Output of a DFT surrogate.

| Formula | Method | Rigid work of separation [J/m^2] |
|---|---|---|
| 1L Bi2Se3 supported on NbC(100) | ML-r2SCAN+rVV10 | 0.66 |
| 1L BiOBr supported on VSe2 | ML-r2SCAN+rVV10 | 0.24 |